Estimated by a model fitted to DFT

Within surrogate HSE06, substitutional Pt on the Si site adjacent to the P-on-Si substitution in SiGe, ordered as zinc blende (the real alloy is random) is found to have a binding energy of the complex formed via P_Si(+1) + Pt_Si(-1) → P_Si–Pt_Si(0) of 0.37 eV.

Within estimated HSE06, I on the N sublattice in the first coordination shell of Mo on the B sublattice in hexagonal BN is found to have a binding energy associated with I_N(+1) + Mo_B(0) → I_N–Mo_B(+1) of 3.09 eV.